Predictions of a model fitted to DFT for known or invented materials (not simulated directly):

[ML-r²SCAN] Pd2 Rh1 V1 [Pmmn], (001) surface plane: surface energy γ = 1.8 J/m2
[ML-r²SCAN] Ce1 Mg1 Na2 S4 [P2/m], (001) surface plane: surface energy γ = 0.5 J/m2
[ML-r²SCAN+rVV10] Mg1 Se4 Ta3 [P-1], (100) surface plane: surface energy γ = 0.6 J/m2
[ML-r²SCAN] Co1 O1 [P42/mnm], (100) surface plane: surface energy γ = 0.9 J/m2